formula	space group	system	theory	result
cobalt monogermanide	P6/mmm, no. 191	(10-13) surface plane	ML-RPBE	adsorption energy of C by RPBE 2.29 eV
U3Mg2Mo6Bi4C6	P-3c1	(0001) surface	ML-RPBE	adsorption energy of O by RPBE 0.38 eV